Machine-learned estimates follow: all values approximate what the named method would give, and none is a calculation or measurement. Some random noise has been added.

Our surrogate HSE06 estimate of the pair dissociation energy (energy needed to split the neutral pair into isolated neutral defects) for Fe substituting for Si in the first coordination shell of an extra Mo atom between lattice sites in Si (Fd-3m) is about 2.2 eV.
The neutral-pair binding energy (positive when the pair is more stable than its separate neutral parts) obtained with surrogate HSE06 for a defect pair in Ge (Fd-3m) with the Ca-on-Ge substitution next to the Pt_i defect is 2.05 eV.
Question: For an interface holding P at 6.7 atoms per nm² between CuZn(110) and N-ended TaN(0001) (tungsten carbide structure) (remark: not checked against measurements), what is the relaxed work of separation (cost per unit area of detaching the film, with the impurity on the more favourable face) in surrogate r2SCAN? Answer: about 1.10 J/m².
Property: pairwise binding energy; system: a pair of adjacent defects in SiGe (F-43m) comprising the Al_Ge substitutional defect and the Ta-on-Ge substitution (remark: all defects neutral); surrogate HSE06 value: 1.3 eV.
The surrogate HSE06 defect binding energy (pair and separate parts all uncharged, positive means bound) for substitutional In on the Si site paired with Sn occupying one Si site at nearest-neighbour distance in Si (Fd-3m) is about -0.1 eV.
In the surrogate r2SCAN+rVV10 description of the W(110)/LaScO3(100) (orthorhombic perovskite structure) interface with F at a dose of 9.8e14 cm^-2 (remark: this method failed a lab check: a work of adhesion's change between two substrates), the relaxed adhesion energy (work per area to split the interface, minimized over which surface keeps the impurity) is 1.61 J/m².
Question: For the Nb/Si(110) heterointerface hosting the Pt_i defect (remark: an idealized interface), what is the segregation energy (negative when the best interface site is more stable than a site inside the semiconductor) in surrogate r2SCAN? Answer: about -2.8 eV.
